ML-r2SCAN+rVV10 with HSE06 band edges gives a SnSb₂Te₄ (0001)/AgAlSe₂ (101) heterostructure a VBO (SnSb₂Te₄ relative to AgAlSe₂) of 0.92 eV.

ML-r2SCAN+rVV10 with HSE06 band edges predicts that a BP (110)/SmSF (001) heterostructure (remark: 4f levels left out) has a VBO (BP relative to SmSF) of 1.51 eV.

ML-r2SCAN+rVV10 with HSE06 band edges gives a BaO (100)/CsPbF₃ (100) heterostructure a VBO (BaO relative to CsPbF₃) of -0.49 eV.

ML-r2SCAN+rVV10 with HSE06 band edges gives a cubic C (100)/Mg₃NF₃ (100) heterostructure a VBO (C relative to Mg₃NF₃) of 1.65 eV.

ML-r2SCAN+rVV10 with HSE06 band edges predicts that I4/mcm Ba3SiO5(112) on Fm-3m Li2Se(110), fit 2 has a VBO (Ba₃SiO₅ relative to Li₂Se) of 0.27 eV.

ML-r2SCAN+rVV10 with HSE06 band edges gives a BaAgP (0001)/PbZrO₃ (001) heterostructure a VBO (BaAgP relative to PbZrO₃) of 3.17 eV.

ML-r2SCAN+rVV10 with HSE06 band edges gives F-43m AlP(110) on C2/m Zn2V2O7(021) a VBO (AlP relative to Zn₂V₂O₇) of 2.10 eV.

ML-r2SCAN+rVV10 with HSE06 band edges predicts that P42/mnm MgF2(100) on Ibam SiSe2(010) has a VBO (MgF₂ relative to SiSe₂) of -5.11 eV.

ML-r2SCAN+rVV10 with HSE06 band edges predicts that a SiO₂ (100) (P4₁2₁2)/SrN₂O₆ (110) heterostructure has a VBO (SiO₂ relative to SrN₂O₆) of 0.18 eV.

ML-r2SCAN+rVV10 with HSE06 band edges gives a ZnO (101̄0)/CuInS₂ (110) heterostructure a VBO (ZnO relative to CuInS₂) of -1.53 eV.

ML-r2SCAN+rVV10 with HSE06 band edges gives a Ba₂ZnO₃ (001)/SrO₂ (001) heterostructure a VBO (Ba₂ZnO₃ relative to SrO₂) of 0.39 eV.

ML-r2SCAN+rVV10 with HSE06 band edges gives a CuCrO₂ (11̄02)/InP (100) heterostructure, coincidence cell 4 a VBO (CuCrO₂ relative to InP) of -0.73 eV.

ML-r2SCAN+rVV10 with HSE06 band edges predicts that a Pr₂O₂Se (011̄1)/Ta₃N₅ (001) heterostructure (remark: 4f levels left out) has a VBO (Pr₂O₂Se relative to Ta₃N₅) of 0.14 eV.

ML-r2SCAN+rVV10 with HSE06 band edges gives I41/a SrAu2O4(100) on P42/mnm MgF2(101) a VBO (SrAu₂O₄ relative to MgF₂) of 3.27 eV.

ML-r2SCAN+rVV10 with HSE06 band edges gives a RbH (110)/Ba₂ZrS₄ (001) heterostructure a VBO (RbH relative to Ba₂ZrS₄) of -0.38 eV.

ML-r2SCAN+rVV10 with HSE06 band edges gives Pnma Mg2SiO4(100) on I41/amd BaCu2O2(100) a VBO (Mg₂SiO₄ relative to BaCu₂O₂) of -2.41 eV.